Sc2TaC3 [Immm]
functional: ML-r²SCAN
incompressibility: 213 GPa

Sr3WO6 [Pa-3]
functional: ML-r2SCAN+rVV10
enthalpy of formation: -3.01 eV per atom